triclinic C4H12BKO12Sr (P1) | ML-r2SCAN+rVV10 | effective hole mass 14 m_0
orthorhombic K5Gd3F14 (Cccm) | ML-HSE | high-frequency dielectric constant ε_∞ 2.0
K2Pt (110) [Fm-3m]/AuZn (110) [Pm-3m] | ML-r2SCAN+rVV10 (remark: this method failed a lab check) | interfacial work of separation 1.4 J/m2
Cs2CeAs2S6 (C2/m) | ML-r2SCAN+rVV10 | effective hole mass 1.5 m_0